ML estimates for possibly hypothetical materials (not calculations):

We ran ML-r2SCAN+U on triclinic CaV4O10 (P-1) and found that its energy offset of the next same-spin conduction band is 0.03 eV.
When tetragonal SrMnSbF (P4/nmm) is calculated with ML-r2SCAN, the energy offset of the next same-spin conduction band is 0.00 eV.